Estimates, from a fitted model

Columns: ML-estimated bulk modulus [GPa]; ML-estimated formation energy [eV/at.]; ML-estimated room-temperature thermal conductivity [W/(cm K)]; ML-estimated T_m [kelvin]; ML-estimated polycrystalline Young's modulus [GPa]
Sr₂Nb₀.₁V₀.₉O₄: 130 -3.09 0.023 2100 172
Li₂MgH₈S₂O₁₂: 35 -1.64 0.013 670 46.9
Mn₃GaN₃: 140 -0.49 0.09 1500 187
La2Pt2O7: 180 -2.19 0.053 2000 179
Na₂CdH₄(TeO₅)₂ (P2₁/c): 54 -1.34 0.015 910 75
Sr₂Ba₃Ga₉: 39 -0.48 0.09 1200 63
Ca₂ErRuO₆ (P2₁/c): 150 -2.78 0.028 2100 188
Ge4IrLa: 110 -0.61 0.10 1500 127